ML-r2SCAN+rVV10 gives the CuPd₆Te(211) surface in #225 a work function of 4.78 eV.
ML-r2SCAN+rVV10 gives I₆NbTl in #146 a formation energy of -0.53 eV/atom.